{"compound": "MnGa2Se3S", "space_group": "P1", "system": "neutral S vacancy, S-rich", "method": "ML-r²SCAN", "ΔEf [eV]": 3.0}
{"compound": "LiScZrS4", "space_group": "Imma, no. 74", "method": "ML-r²SCAN", "mh* [mₑ]": 0.9}
{"compound": "Rh(111) on ZnAl2O4(001) (spinel structure)", "method": "ML-r2SCAN+rVV10 with HSE06 band edges", "Schottky barrier height for electrons [eV]": 3.0}
{"compound": "SrIn2P2(10-10) contacted by CuAl(001)", "method": "ML-r2SCAN+rVV10 with HSE06 band edges", "remark": "this method failed a lab check", "Schottky barrier height for electrons [eV]": 1.3}
{"compound": "RhGeS", "space_group": "P21/c, no. 14", "system": "(011) slab", "method": "ML-r²SCAN", "surface formation energy [J/m2]": 1.2}
{"compound": "KBr(100)/Ti(10-10) interface", "method": "ML-r2SCAN+rVV10", "remark": "this method failed a lab check", "work of separation [J/m2]": 0.8}
{"compound": "Sr2Ag2US5", "space_group": "C2/m, no. 12", "method": "ML-r2SCAN and HSE06", "ε(0)": 15}
{"compound": "MnV2O6", "space_group": "C2/m, no. 12", "system": "(111) slab", "method": "ML-r2SCAN+U+rVV10", "surface formation energy [J/m2]": 0.8}
{"compound": "K7BiP2Pd3S12", "space_group": "P21, no. 4", "method": "ML-r²SCAN", "ε(0)": 10}
{"compound": "Ru solute in Co at 700 K", "method": "ML-r²SCAN", "ΔG_seg at grain boundaries [eV]": -0.2}
{"compound": "Pd2Ge", "space_group": "Pnma, no. 62", "system": "Pd interstitial migration, path: the easiest", "method": "ML-r2SCAN on a learned potential's paths", "E_mig [eV]": 0.4}
{"compound": "MgTi3Ir6Rh10", "space_group": "C2", "system": "(001) surface", "method": "ML-r²SCAN", "work function [eV]": 4.5}